Q: What does ML-r²SCAN+rVV10 give for amorphous Si₀.₄₆Al₀.₃₃Y₀.₂₁O₁.₀₃N₀.₄₆ (remark: a learned potential made the glass)?
A: The density ρ is 3.46 g/cm³.

Task: estimate the ML-r²SCAN+rVV10 result for amorphous Ba55Al45 oxide (remark: a learned potential made the glass).
Answer: density ρ 4.61 g/cm³

Q: What does ML-r²SCAN+rVV10 give for amorphous K₂O-doped SiO₂ (11.1 mol% K₂O) (remark: a learned potential made the glass)?
A: The density ρ is 2.23 g/cm³.

Task: estimate the ML-r²SCAN+rVV10 result for amorphous Co84Ta16 oxide (remark: a learned potential made the glass).
Answer: density ρ 6.36 g/cm³

Q: What does ML-r²SCAN+rVV10 give for amorphous Al₂O₃-SiO₂ (49.3 mol% Al₂O₃, balance SiO₂) (remark: a learned potential made the glass)?
A: The density ρ is 2.82 g/cm³.

Task: estimate the ML-DFT-r2SCAN result for amorphous Al₇₈Nb₁₃P₉ (remark: a learned potential made the glass).
Answer: density ρ 3.91 g/cm³

Task: estimate the ML-r²SCAN+rVV10 result for amorphous La₂O₃-ZrO₂-Al₂O₃ (30.9 mol% La₂O₃ and 12.9 mol% Al₂O₃, balance ZrO₂) (remark: a learned potential made the glass).
Answer: density ρ 5.51 g/cm³

Q: What does ML-DFT-r2SCAN give for amorphous Y42N58 (remark: a learned potential made the glass)?
A: The density ρ is 5.02 g/cm³.

Q: What does ML-r²SCAN+rVV10 give for amorphous Y₂O₃-TiO₂ (41.8 mol% Y₂O₃, balance TiO₂) (remark: a learned potential made the glass)?
A: The density ρ is 4.74 g/cm³.

Q: What does ML-r²SCAN+rVV10 give for amorphous SiO₂/K₂O-doped MgO (15.6 mol% SiO₂ and 4.2 mol% K₂O) (remark: a learned potential made the glass)?
A: The density ρ is 2.82 g/cm³.

Q: What does ML-DFT-r2SCAN give for amorphous W₇₀Y₁₇Mg₁₃ (remark: a learned potential made the glass)?
A: The density ρ is 12.64 g/cm³.

Task: estimate the ML-DFT-r2SCAN result for amorphous Mg82Si11Zr7 (remark: a learned potential made the glass).
Answer: density ρ 2.34 g/cm³

Task: estimate the ML-DFT-r2SCAN result for amorphous Cr₈₆Nb₁₄ (remark: a learned potential made the glass).
Answer: density ρ 6.92 g/cm³

Task: estimate the ML-r²SCAN+rVV10 result for amorphous Y₂O₃-doped ZrO₂ (23.5 mol% Y₂O₃) (remark: a learned potential made the glass).
Answer: density ρ 5.39 g/cm³

Task: estimate the ML-r²SCAN+rVV10 result for amorphous Ni85Si15 oxide (remark: a learned potential made the glass).
Answer: density ρ 4.98 g/cm³

Task: estimate the ML-r²SCAN+rVV10 result for amorphous BaO-ZrO₂-Nb₂O₅ (36.8 mol% ZrO₂ and 5.3 mol% Nb₂O₅, balance BaO) (remark: a learned potential made the glass).
Answer: density ρ 5.22 g/cm³

Task: estimate the ML-DFT-r2SCAN result for amorphous Co₆₆W₁₈Ti₁₆ (remark: a learned potential made the glass).
Answer: density ρ 10.61 g/cm³

Task: estimate the ML-r²SCAN+rVV10 result for amorphous ZnO-TiO₂-SnO₂ (18 mol% TiO₂ and 15 mol% SnO₂, balance ZnO) (remark: a learned potential made the glass).
Answer: density ρ 5.55 g/cm³

Q: What does ML-r²SCAN+rVV10 give for amorphous Ge₅₄Se₃₉Te₇ (remark: a learned potential made the glass)?
A: The density ρ is 4.94 g/cm³.

Task: estimate the ML-r²SCAN+rVV10 result for amorphous Al37Si37Zr15B11 oxynitride with 39% N (remark: a learned potential made the glass).
Answer: density ρ 3.30 g/cm³

Q: What does ML-r²SCAN+rVV10 give for amorphous Ge-doped HfO2 (12 cation % Ge) (remark: a learned potential made the glass)?
A: The density ρ is 8.88 g/cm³.

Q: What does ML-r²SCAN+rVV10 give for amorphous Si₀.₈₁Hf₀.₁₉O₀.₇₁N₀.₈₆ (remark: a learned potential made the glass)?
A: The density ρ is 4.18 g/cm³.

Q: What does ML-r²SCAN+rVV10 give for amorphous Ta₂O₅-Y₂O₃-ZrO₂ (30.5 mol% ZrO₂ and 23.7 mol% Y₂O₃, balance Ta₂O₅) (remark: a learned potential made the glass)?
A: The density ρ is 6.97 g/cm³.

Q: What does ML-r²SCAN+rVV10 give for amorphous Ta₂O₅-SiO₂-TiO₂ (28.8 mol% SiO₂ and 19.7 mol% TiO₂, balance Ta₂O₅) (remark: a learned potential made the glass)?
A: The density ρ is 6.14 g/cm³.